These calculated values have been blurred a little, so none is exact.

Our approximate r2SCAN+rVV10 estimate of the work of separation for a NbN(10-10) (P-6m2)/Cu(100) (Fm-3m) stack is 2.33 J/m².
The value we adopt for the approximate r2SCAN+rVV10 work of separation of an YSi2(001) (I41/amd)/WSe2(0001) (P63/mmc) stack (remark: this method failed a lab check: work of separation) is 0.41 J/m².
Within the approximate r2SCAN+rVV10 approximation, the work of separation for C2/m NbAs2(001) on Cmce KO(111) (remark: this method failed a lab check: work of separation) takes the value about 0.50 J/m².
According to approximate r2SCAN+rVV10, the work of separation for a Ga2O3(0001) (R-3c)/GaPO4(0001) (P3121) stack equals 2.7 J/m².
At the approximate r2SCAN+rVV10 level, the work of separation for a VNi3(101) (I4/mmm)/CuSbS2(001) (Pnma) stack (remark: this method failed a lab check: work of separation) is 2.42 J/m².
[approximate r2SCAN+rVV10] The work of separation for NiAl(110)/Zr-ended Zr2SnC(0001) is 3.75 J/m².
